1. C4H4CuN2Zn4Fe [P21/c]: ML-r2SCAN+rVV10 predicted energy gap 0.56 eV
2. AlGa3N4 (010) (Cm) [wurtzite (11-20)] covered by BaNb4O6 (001) (P4/mmm): ML-r2SCAN+rVV10 (remark: this method failed a lab check) separation work 1.78 J/m2
3. monoclinic ordered SnSe0.75Te0.25 [Pm]: ML-r2SCAN+rVV10 predicted energy gap 0.60 eV
4. rhombohedral Sr4Se3Po [R-3m]: ML-r2SCAN and r2SCAN+rVV10 low-frequency dielectric constant 10.6
5. monoclinic ordered Al0.5Ga0.5Ag5SO3 [Pc]: ML-r2SCAN+rVV10 predicted energy gap 0.53 eV
6. triclinic Rb4PdSeI4Br10F2 [P-1]: ML-r2SCAN+rVV10 average electron effective mass 1.01 m0
7. RhPd2Al2 [Cmmm], (010) surface: ML-DFT (r2SCAN) vacuum work function 4.72 eV
8. triclinic RbMg2InSb2P2 [P-1]: ML-r2SCAN+rVV10 effective mass of holes 0.74 m0
9. GaSb/In0.5625Al0.4375As on AlSb(001): ML-HSE06 + SOC (remark: this method failed a lab check) CBO (second layer relative to the first layer) -0.34 eV
10. cubic manganous oxide (MnO) [Fm-3m], H_i: ML-r2SCAN with HSE06 band edges (remark: further charges may be stable) (0/+1) defect level above the top of the valence band 2.32 eV
11. interface of In0.125Ga0.875As0.625Sb0.375 with GaAs0.5P0.5, (001) orientation, at the in-plane lattice constant of InP: ML-HSE06 + SOC (remark: this method failed a lab check) CBO (second layer relative to the first layer) 0.16 eV
12. cubic Co3Cu6BW4 [Fm-3m]: ML-DFT (r2SCAN) heat of formation 0.12 eV atom⁻¹
13. a-Ti0.83Ga0.17O1.915: ML-DFT (r2SCAN) (remark: a learned potential made the glass) low-frequency dielectric constant 27.1
14. monoclinic MnSi2NiSb2O10 [Cc]: ML-r2SCAN+U and HSE06 low-frequency dielectric constant 11.0
15. hexagonal YTa2ZnGe2N2 [P-6m2]: ML-DFT (r2SCAN) heat of formation -0.79 eV atom⁻¹
16. monoclinic vanadium iron arsenide (VFeAs2) [P2_1/m], (0 1 0) surface: ML-DFT (r2SCAN) γ_surf 1.23 J/m2